A fitted model's guesses (not simulated directly).

We ran ML-r2SCAN on HfAs2 (space group P63/mmc) and found that its electrical resistivity at 300 K is 52 micro-ohm cm.
When cubic Au₂Ca (space group Fd-3m, cubic) is calculated with ML-PBEsol, the electrical resistivity at 300 K is 13.7 micro-ohm cm.
We ran ML-PBEsol on hexagonal CuEuSb (space group P6₃/mmc, hexagonal) and found that its electrical resistivity at 300 K is 31.9 micro-ohm cm.
We ran ML-PBEsol on orthorhombic CrCuPtZr₄ (space group Immm, orthorhombic) and found that its electrical resistivity at 300 K is 64 micro-ohm cm.
We ran ML-r2SCAN on cubic AuPRu (space group F-43m, cubic) and found that its electrical resistivity at 300 K is 21.6 micro-ohm cm.
We ran ML-r2SCAN on tetragonal Al₁₂CuNb₂YZr₂ (space group I4/mmm, tetragonal) and found that its electrical resistivity at 300 K is 21.0 micro-ohm cm.
We ran ML-PBEsol on tetragonal Ta₃TiZr₄ (space group P4/mmm, tetragonal) and found that its electrical resistivity at 300 K is 61 micro-ohm cm.
When orthorhombic GaLa₂P (space group Cmcm, orthorhombic) is calculated with ML-PBEsol, the electrical resistivity at 300 K is 96 micro-ohm cm.